Within ML-r²SCAN, Tl2AgIn3F12 in R-3m, No. 166 is found to have a sum of IR intensities of 3644 km/mol.
Mg2GePdO4 in Pm, No. 6 was studied in ML-r2SCAN+U and HSE06, where its sum of IR intensities equals 5295 km/mol.
Within ML-r²SCAN, Na2CN2 in C2/m, No. 12 is found to have a sum of IR intensities of 2753 km/mol.
Sr2TmAlS5 in P213, No. 198 was studied in ML-r²SCAN, where its sum of IR intensities equals 3741 km/mol.
Sr3HfO5 in P4/nmm, No. 129 was studied in ML-r²SCAN, where its sum of IR intensities equals 6466 km/mol.
Within ML-r²SCAN, LiY8Zr6RuO27 in P-1 is found to have a sum of IR intensities of 40529 km/mol.
Ba3Mg3Se2C2 in P63/mmc, No. 194 was studied in ML-r2SCAN+rVV10 and r2SCAN, where its sum of IR intensities equals 6958 km/mol.
LiCuGa2Te2Se2 in P-1, No. 2 was studied in ML-r2SCAN+rVV10 and r2SCAN, where its sum of IR intensities equals 1522 km/mol.
NiCrMgF6 in P-31c, No. 163 was studied in ML-r2SCAN and HSE06, where its sum of IR intensities equals 2539 km/mol.
SrCr2O6 in Amm2, No. 38 was studied in ML-r2SCAN+U and HSE06, where its sum of IR intensities equals 5991 km/mol.
ZnLaMnSnO6 in P1, No. 1 was studied in ML-r2SCAN+U and HSE06, where its sum of IR intensities equals 8195 km/mol.
Within ML-r²SCAN, RbDyW2S8 in P2/c, No. 13 is found to have a sum of IR intensities of 2244 km/mol.
NaMgIO6 in P312, No. 149 was studied in ML-r²SCAN, where its sum of IR intensities equals 4040 km/mol.
Within ML-r2SCAN+rVV10 and r2SCAN, TcTe6W5Se6 in P3m1 is found to have a sum of IR intensities of 532 km/mol.
Cs2Te3 in Cmc21, No. 36 was studied in ML-r2SCAN+rVV10 and r2SCAN, where its sum of IR intensities equals 355 km/mol.
Sr4OF6 in P212121, No. 19 was studied in ML-r²SCAN, where its sum of IR intensities equals 2754 km/mol.